Surrogate-model predictions

surrogate r²SCAN+rVV10 gives a film of rhombohedral LaAlO3(10-14) on AlN(11-20) a work of separation of 2.09 J/m². surrogate r²SCAN+rVV10 predicts that Fm-3m TaN(100) on Pm-3m VTc(110) has a work of separation of 3.88 J/m².